Within ML-r2SCAN, quasi-harmonic to first order, La₃Te₄ [I4̄3d] is found to have a r2SCAN-calculated average linear thermal expansivity at T = 300 K of 18 ppm/°C.